Estimated by a model fitted to DFT

surrogate HSE06 predicts that the Zn_Ge-Bi_Ge complex in diamond-cubic Ge (Fd-3m, cubic) has a pair binding energy for neutral defects (positive = bound) of 1.55 eV.